| crystal | space group | theory | result |
|---|---|---|---|
| Hg₂GeTiP₄ | #82 | ML-r2SCAN | hole polaron binding 8 meV |
| Ge2NiIrO6 | P-1 | ML-r2SCAN | distance to the next conduction band of its spin 0.7 eV |
| La₄Ti₂Cu₆Pt₅ | #25 | ML-r2SCAN | rms Fermi velocity 2.8 ×10⁵ m/s |
| LaRhPdSn | #187 | ML-r2SCAN | resistivity times mean free path 14 ×10⁻¹⁶ Ω m² |
| Fe₄₂Si₇Tc₃GeRh₇ | #123 | ML-r2SCAN | Young's modulus 210 GPa |
| Ca3LaIn2 | Pmc21 | ML-r2SCAN | interband ε2 (0.5 eV) 43 |
| Ba₄Nb₆H₃PdO₁₇ | #107 | ML-r2SCAN+rVV10 | density 6.3 g/cm³ |
| Sc₂TaNbFe₈ | #22 | ML-r2SCAN | Debye temperature 438 K |